Estimates for ideal, clean interfaces

Pt (100) (Fm-3m)/SnTe (110) (Fm-3m) junction
functional: estimated r2SCAN+rVV10
remark: this method failed a lab check: work of separation
work of separation: 2.32 J/m²